# Approximate values from a learned model for possibly hypothetical materials (not first-principles results)

According to ML-r2SCAN, barium yttrium niobium oxide (Ba₂YNbO₆) (I4/m) has a r2SCAN electronic dielectric constant of 4.46.